Surrogate-model predictions

With ML-r²SCAN+rVV10, we obtain for the LiB₃O₅ (100) [Pna2₁]/GeTe (110) [Fm-3m] interface a work of separation of 0.5 J/m2.
Calculations on the Ag (001)–La₂SiO₅ (−101) (X1 oxyorthosilicate structure) interface with ML-r²SCAN+rVV10 (remark: this method failed a lab check: a work of adhesion's change between two substrates) yield a work of separation of 0.7 J/m2.
Calculations on the Co₂MnGa (110) [Fm-3m]/Rb₂O (110) [Fm-3m] interface with ML-r²SCAN+rVV10 (remark: this method failed a lab check: work of separation) yield a work of separation of 1.4 J/m2.
With ML-r²SCAN+rVV10, we obtain for the TaTe₄ (110) [P4/mcc]/TiGa₃ (001) [I4/mmm] interface a work of separation of 1.1 J/m2.
Calculations on I41/a CaWO4(112) on C2/c Nb2O5(111) with ML-r²SCAN+rVV10 yield a work of separation of 1.3 J/m2.
With ML-r²SCAN+rVV10, we obtain for the CaO (100) [Fm-3m]/PdF₄ (100) [Fdd2] interface a work of separation of 1.9 J/m2.
With ML-r²SCAN+rVV10, we obtain for the TiSb₂ (110) [I4/mcm]/FeAl₆ (001) [Cmcm] interface a work of separation of 2.1 J/m2.
With ML-r²SCAN+rVV10, we obtain for Ag(001) on Y-ended YB2(0001) (aluminium diboride structure) (remark: this method has passed no lab check, and failed one on pairs that react) a work of separation of 2.4 J/m2.
With ML-r²SCAN+rVV10, we obtain for the CuScS₂ (11-20) [P3m1]/Ba₃P₄ (110) [Fdd2] interface a work of separation of 1 J/m2.
With ML-r²SCAN+rVV10, we obtain for the Ag (001)–ZnGa₂O₄ (001) (spinel structure) interface (remark: this method failed a lab check: a work of adhesion's change between two substrates) a work of separation of 1.1 J/m2.
Calculations on the Rh₂P (100) [Fm-3m]/Si₃N₄ (10-10) [P6₃/m] interface with ML-r²SCAN+rVV10 (remark: this method failed a lab check: work of separation) yield a work of separation of 3.3 J/m2.
With ML-r²SCAN+rVV10, we obtain for P63/mmc Zr2InN(0001) on Pm-3m LaZn(100) a work of separation of 3.1 J/m2.
With ML-r²SCAN+rVV10, we obtain for the RhTe (10-10) [P6₃/mmc]/Mg₂Ge (110) [Fm-3m] interface (remark: this method failed a lab check: work of separation) a work of separation of 1 J/m2.
Calculations on the Pd₃Te₂ (021) [Cmcm]/BiTi₈O₇ (010) [Cmmm] interface with ML-r²SCAN+rVV10 yield a work of separation of 1.8 J/m2.
Calculations on the TiNiSn (110) [F-43m]/TiO₂ (110) [P4₂/mnm] interface with ML-r²SCAN+rVV10 yield a work of separation of 1.5 J/m2.
Calculations on the WP₂ (010) [Cmc2₁]/Pb (100) [Fm-3m] interface with ML-r²SCAN+rVV10 yield a work of separation of 1 J/m2.
With ML-r²SCAN+rVV10, we obtain for the ScNi₂ (110) [Fd-3m]/TaTe₄ (100) [P4/mcc] interface a work of separation of 2.1 J/m2.
Calculations on P42/mnm CoF2(100) on Fd-3m CoAl2O4(110) with ML-r²SCAN+rVV10 yield a work of separation of 1.5 J/m2.
With ML-r²SCAN+rVV10, we obtain for the W (110) [Im-3m]/PrOCl (001) [P4/nmm] interface (remark: this method failed a lab check: work of separation) a work of separation of 0.6 J/m2.
Calculations on the Ir₂Si (001) [Pnma]/Ag (111) [Fm-3m] interface with ML-r²SCAN+rVV10 yield a work of separation of 2.5 J/m2.
With ML-r²SCAN+rVV10, we obtain for P63/mmc Cr2AlC(0001) on Pnma GeS(100) (remark: this method failed a lab check: work of separation) a work of separation of 2.7 J/m2.
With ML-r²SCAN+rVV10, we obtain for the Ru (0001)–Sr-terminated SrZrO₃ (010) (orthorhombic perovskite structure) interface (remark: this method failed a lab check: a work of adhesion's change between two substrates) a work of separation of 1.1 J/m2.
With ML-r²SCAN+rVV10, we obtain for Fm-3m Cs2ZrCl6(111) on R-3m Ge4As2Te7(0001) a work of separation of 0.2 J/m2.
With ML-r²SCAN+rVV10, we obtain for the BaTe₃ (100) [P-42₁m]/BaSi₂O₅ (100) [Pnma] interface a work of separation of 0.4 J/m2.
Calculations on the YbIn (100) [Pm-3m]/ZrH₂ (101) [I4/mmm] interface with ML-r²SCAN+rVV10 yield a work of separation of 1.8 J/m2.
With ML-r²SCAN+rVV10, we obtain for the Ba (110)–Sc-terminated ScB₂ (11−21) (aluminium diboride structure) interface (remark: this method has passed no lab check, and failed one on pairs that react) a work of separation of 1.1 J/m2.
With ML-r²SCAN+rVV10, we obtain for the HfB₂ (10-11) [P6/mmm]/MgF₂ (110) [P4₂/mnm] interface (remark: this method failed a lab check: work of separation) a work of separation of 0.6 J/m2.
Calculations on the SiS₂ (100) [Ibam]/MgI₂ (0001) [P-3m1] interface with ML-r²SCAN+rVV10 yield a work of separation of 0.1 J/m2.
With ML-r²SCAN+rVV10, we obtain for the Pt (100) [Fm-3m]/Be (10-10) [P6₃/mmc] interface a work of separation of 5.3 J/m2.
Calculations on the TaS₃ (10-2) [P2₁/m]/Sn (101) [I4₁/amd] interface with ML-r²SCAN+rVV10 yield a work of separation of 0.3 J/m2.
Calculations on the Hf (0001)–MoO₂ (010) (tugarinovite structure) interface with ML-r²SCAN+rVV10 (remark: this method has passed no lab check, and failed one on pairs that react) yield a work of separation of 4.2 J/m2.
With ML-r²SCAN+rVV10, we obtain for Pnma SrRuO3(010) on Pm-3m VRh3(110) a work of separation of 4 J/m2.